Estimated by a model fitted to DFT

Formula  Theory  Remark  Result
Ga(010) on LaAlO3(11−20) (rhombohedral perovskite structure)  ML-predicted r2SCAN+rVV10  this method failed a lab check: a work of adhesion's change between two substrates  interfacial cleavage energy 1.02 J m⁻²
Te(10-10) grown on Rb$_2$S$_3$(100)  ML-predicted r2SCAN+rVV10  -  work of separation (WoS) 0.31 J m⁻²
Bi(0001) grown on Co$_2$MnGe(110)  ML-predicted r2SCAN+rVV10  -  work of separation (WoS) 1.26 J m⁻²
R-3m Y2C(0001) on Cmcm CaTi2O4(010)  ML-predicted r2SCAN+rVV10  -  work of separation (WoS) 2.45 J m⁻²
Au(111) grown on LaCuOS(101)  ML-predicted r2SCAN+rVV10  this method failed a lab check: work of separation  work of separation (WoS) 0.97 J m⁻²
Im-3m Ta(110) on Pm-3m MgAg(110)  ML-predicted r2SCAN+rVV10  -  work of separation (WoS) 3.29 J m⁻²
MoP(10-11) grown on ZrCoBi(110)  ML-predicted r2SCAN+rVV10  this method failed a lab check: work of separation  work of separation (WoS) 2.92 J m⁻²
TbHg(110) grown on Cu$_3$Al(100)  ML-predicted r2SCAN+rVV10  -  work of separation (WoS) 2.49 J m⁻²